Formula	Theory	Remark	Interfacial cleavage energy [J/m^2]
Ca (111)/calcite-structured CaCO3 (10−14) interface	ML-r2SCAN+rVV10	this method failed a lab check	0.8
Al(001) on PbF2(110) (fluorite structure)	ML-r2SCAN+rVV10	this method failed a lab check	0.7
Cd(0001) on ZrO2(001) (baddeleyite structure)	ML-r2SCAN+rVV10	this method failed a lab check	0.6
Sb(0001) on LiYF4(101) (scheelite structure)	ML-r2SCAN+rVV10	this method failed a lab check	0.2
RuAl (110)/rhombohedral trifluoride-structured AlF3 (01−12) interface	ML-r2SCAN+rVV10	this method failed a lab check	0.5
CuAu (101)/rock salt-structured BaO (110) interface	ML-r2SCAN+rVV10	this method failed a lab check	1.1
Ni (001)/ThH2-structured Pt2Si (112) interface	ML-r2SCAN+rVV10	this method failed a lab check	3.8
Ir(111) on YSi(111) (CrB structure)	ML-r2SCAN+rVV10	this method failed a lab check	3.9
Ca (001)/CrB-structured YSi (111) interface	ML-r2SCAN+rVV10	this method failed a lab check	1.3
Hf(0001) on PtSi(111) (MnP structure)	ML-r2SCAN+rVV10	this method failed a lab check	4.1
Zn (0001)/rutile-structured RuO2 (110) interface	ML-r2SCAN+rVV10	this method failed a lab check	1.7
Ta(110) on Sc2Si2O7(110) (thortveitite structure)	ML-r2SCAN+rVV10	this method failed a lab check	1.6
Pb (001)/Ti-terminated Mn5Si3-structured Ti5Si3 (10−11) interface	ML-r2SCAN+rVV10	this method failed a lab check	1.9
Pb (001)/CrB-structured TaB (101) interface	ML-r2SCAN+rVV10	this method failed a lab check	1.8
CuAu (101)/La-terminated X1 oxyorthosilicate-structured La2SiO5 (010) interface	ML-r2SCAN+rVV10	this method failed a lab check	0.8
Y (0001)/molybdenum disilicide-structured MoSi2 (001) interface	ML-r2SCAN+rVV10	this method failed a lab check	3.6
W(110) on Ni2Si(101) (Co2Si structure)	ML-r2SCAN+rVV10	this method failed a lab check	4.9
Li (110)/rhombohedral trifluoride-structured AlF3 (01−12) interface	ML-r2SCAN+rVV10	this method failed a lab check	1.0
Cu3Au (111)/ζ-Fe2N-structured Mo2C (111) interface	ML-r2SCAN+rVV10	this method failed a lab check	3.0
Pt3Sn (111)/Si3N4 (10−10) (β-silicon nitride type) interface	ML-r2SCAN+rVV10	this method failed a lab check	2.4
Ir(111) on CaF2(111) (fluorite structure)	ML-r2SCAN+rVV10	this method failed a lab check	0.5
Zn(0001) on TiO2(001) (anatase structure)	ML-r2SCAN+rVV10	this method failed a lab check	0.6
Pb (001)/Ta-terminated 211 MAX-structured Ta2AlC (0001) interface	ML-r2SCAN+rVV10	this method failed a lab check	2.6
Ag (111)/rock salt-structured NbC (110) interface	ML-r2SCAN+rVV10	this method failed a lab check	2.5
Bi (0001)/Ru-terminated caesium chloride-structured RuSi (111) interface	ML-r2SCAN+rVV10	this method failed a lab check	1.3
K (110)/rutile-structured IrO2 (110) interface	ML-r2SCAN+rVV10	this method failed a lab check	2.1
Co (0001)/B-terminated aluminium diboride-structured ZrB2 (0001) interface	ML-r2SCAN+rVV10	this method failed a lab check	5.1
Os (0001)/Sc-terminated aluminium diboride-structured ScB2 (0001) interface	ML-r2SCAN+rVV10	this method failed a lab check	4.8
Sb (0001)/Ti-terminated 211 MAX-structured Ti2GaC (0001) interface	ML-r2SCAN+rVV10	this method failed a lab check	2.2
Ru (0001)/baryte-structured BaSO4 (100) interface	ML-r2SCAN+rVV10	this method failed a lab check	0.7
Na (110)/SiO2 (001) (α-cristobalite type) interface	ML-r2SCAN+rVV10	this method failed a lab check	1.7
Tl (0001)/monazite-structured LaPO4 (001) interface	ML-r2SCAN+rVV10	this method failed a lab check	0.4